Estimated by a model fitted to DFT

When a N_O substitution beside substitutional In on the Hf sublattice in polar orthorhombic HfO2 is calculated with estimated HSE06 (remark: shallow levels aren't counted), the transition level for 0/-1 relative to the VBM is 2.12 eV.

We ran ML-HSE06 on Sc occupying one Si site and a single Hf atom replacing Si on neighbouring sites in α-quartz SiO2 (remark: shallow levels aren't counted) and found that its ε(0/-1) − E_V is 1.92 eV.

When a nearest-neighbor pair of a silicon vacancy and yttrium at a carbon site in 3C-SiC in F-43m is calculated with ML-HSE06 (remark: shallow levels aren't counted), the +1/0 level relative to the VBM is 1.41 eV.

When the Si-on-Al substitution paired with Fe at a site normally held by Al at nearest-neighbour distance in theta-Al2O3 in C2/m is calculated with ML-estimated HSE06 (remark: shallow levels aren't counted), the E(+2/+1) − E_VBM is 0.31 eV.